Q: What does ML-r2SCAN+rVV10 with HSE06 band edges give for the strontium zirconate (100) [Pm-3m]/CaCd2Sb2(10-11) [P-3m1] heterointerface?
A: The barrier height for holes going from the film to the substrate is -3.58 eV.

Task: estimate the ML-r2SCAN+rVV10 with HSE06 band edges result for Pm-3m TlCl(100) on P42/mbc SeO2(100).
Answer: barrier height for holes going from the film to the substrate 3.99 eV

Task: estimate the ML-r2SCAN+rVV10 with HSE06 band edges result for the SiC2N4(111) [Pn-3m]/LuNiSb(100) [F-43m] heterointerface.
Answer: barrier height for holes going from the film to the substrate -3.27 eV

Task: estimate the ML-r2SCAN+rVV10 with HSE06 band edges result for the gallium nitride (10-10) [P63mc]/molybdenum disulfide (0001) [P63/mmc] heterointerface.
Answer: barrier height for holes going from the film to the substrate -0.67 eV

Q: What does ML-r2SCAN+rVV10 with HSE06 band edges give for C2/c LiTa3O8(110) on Pm-3m LaAlO3(110)?
A: The barrier height for holes going from the film to the substrate is -0.91 eV.

Task: estimate the ML-r2SCAN+rVV10 with HSE06 band edges result for the mercuric fluoride (111) [Fm-3m]/barium oxide (100) [Fm-3m] heterointerface.
Answer: barrier height for holes going from the film to the substrate -2.18 eV

Task: estimate the ML-r2SCAN+rVV10 with HSE06 band edges result for the mercuric iodide (001) [P42/nmc]/yttrium dititanate (100) [Fd-3m] heterointerface.
Answer: barrier height for holes going from the film to the substrate 0.82 eV

Task: estimate the ML-r2SCAN+rVV10 with HSE06 band edges result for I-42d ZnSiAs2(101) on Pnma Mg2SiO4(101).
Answer: barrier height for holes going from the film to the substrate 2.77 eV

Task: estimate the ML-r2SCAN+rVV10 with HSE06 band edges result for the barium stannate (110) [Pm-3m]/zirconium silicate (100) [I41/amd] heterointerface.
Answer: barrier height for holes going from the film to the substrate 0.45 eV

Q: What does ML-r2SCAN+rVV10 with HSE06 band edges give for the barium iodide (100) [Pnma]/CaMg2Sb2(10-11) [P-3m1] heterointerface?
A: The barrier height for holes going from the film to the substrate is -2.93 eV.

Q: What does ML-r2SCAN+rVV10 with HSE06 band edges give for the cadmium sulfide (10-10) [P63mc]/CuBSe2(110) [I-42d] heterointerface?
A: The barrier height for holes going from the film to the substrate is -1.08 eV.

Q: What does ML-r2SCAN+rVV10 with HSE06 band edges give for the zinc silicon arsenide (110) [I-42d]/Ba2OTe(001) [P4/nmm] heterointerface?
A: The barrier height for holes going from the film to the substrate is 0.04 eV.

Task: estimate the ML-r2SCAN+rVV10 with HSE06 band edges result for the Sr3Sn2O7(100) [Cmcm]/barium hexafluorogermanate (01-12) [R-3m] heterointerface, lattice match 2.
Answer: barrier height for holes going from the film to the substrate 4.11 eV

Task: estimate the ML-r2SCAN+rVV10 with HSE06 band edges result for F-43m GaAs(110) on I41/amd ZrSiO4(110).
Answer: barrier height for holes going from the film to the substrate 4.31 eV

Task: estimate the ML-r2SCAN+rVV10 with HSE06 band edges result for the lead(II) oxide (100) [Pbcm]/copper gallium sulfide (110) [I-42d] heterointerface, lattice match 2.
Answer: barrier height for holes going from the film to the substrate 0.31 eV

Task: estimate the ML-r2SCAN+rVV10 with HSE06 band edges result for P4/nmm NaMgAs(101) on P21/c As2Se3(010).
Answer: barrier height for holes going from the film to the substrate 0.94 eV

Task: estimate the ML-r2SCAN+rVV10 with HSE06 band edges result for the lead chlorofluoride (001) [P4/nmm]/strontium oxide (100) [Fm-3m] heterointerface.
Answer: barrier height for holes going from the film to the substrate -2.88 eV

Q: What does ML-r2SCAN+rVV10 with HSE06 band edges give for the cesium hydride (100) [Fm-3m]/indium fluoride (01-12) [R-3c] heterointerface?
A: The barrier height for holes going from the film to the substrate is 6.22 eV.

Q: What does ML-r2SCAN+rVV10 with HSE06 band edges give for Pnma YF3(010) on I-42d CuBSe2(101)?
A: The barrier height for holes going from the film to the substrate is -5.85 eV.

Task: estimate the ML-r2SCAN+rVV10 with HSE06 band edges result for P63/mmc AgCoO2(0001) on Fm-3m HgF2(111).
Answer: barrier height for holes going from the film to the substrate 1.39 eV

Q: What does ML-r2SCAN+rVV10 with HSE06 band edges give for R-3c AlF3(0001) on Pnma LaGaO3(110)?
A: The barrier height for holes going from the film to the substrate is -4.00 eV.

Q: What does ML-r2SCAN+rVV10 with HSE06 band edges give for the zinc oxide (10-10) [P63mc]/dicalcium germanide (001) [Pnma] heterointerface?
A: The barrier height for holes going from the film to the substrate is -2.89 eV.

Q: What does ML-r2SCAN+rVV10 with HSE06 band edges give for the magnesium oxide (100) [Fm-3m]/copper tantalum sulfide (100) [P-43m] heterointerface?
A: The barrier height for holes going from the film to the substrate is -1.01 eV.

Q: What does ML-r2SCAN+rVV10 with HSE06 band edges give for the calcium titanate (100) [Pnma]/Ba3P2O8(0001) [R-3m] heterointerface?
A: The barrier height for holes going from the film to the substrate is -1.02 eV.